La₂Ir₂Si (No. 15) by ML-r²SCAN => predicted Eg 0.00 eV
MgN30Zn4Si (C2/m) by ML-r²SCAN => predicted Eg 3.48 eV
ScRh (No. 194) by ML-r²SCAN => predicted Eg 0.00 eV
YLuSc₆Te₁₂ (No. 1) by ML-r2SCAN+rVV10 => predicted Eg 0.69 eV
SiB₈Ru (No. 43) by ML-r²SCAN => predicted Eg 0.29 eV
ZrSc₂Mn₉ (No. 12) by ML-r²SCAN => predicted Eg 0.00 eV
Bi₂MgTiO₆ (No. 1) by ML-r2SCAN+U => predicted Eg 2.87 eV
LuTi₂(PO₄)₃ (No. 167) by ML-r²SCAN => predicted Eg 0.26 eV
KRbZn₂In₇P₉ (No. 4) by ML-LAK => predicted Eg 1.21 eV
Ni₂Sb₃Te (No. 6) by ML-r²SCAN => predicted Eg 0.00 eV
Na₂La₂Cu(BO₃)₃ (No. 1) by ML-r²SCAN => predicted Eg 2.62 eV
CuGaAu (P3m1) by ML-r²SCAN => predicted Eg 0.00 eV
CaPa₄Se₈ (No. 113) by ML-r²SCAN => predicted Eg 0.00 eV
Cu3Co9O16 (Cm) by ML-r2SCAN+U => predicted Eg 0.72 eV
CeRhAs (I41/amd) by ML-r²SCAN => predicted Eg 0.00 eV
ZnWSiN₄ (No. 2) by ML-r²SCAN => predicted Eg 2.14 eV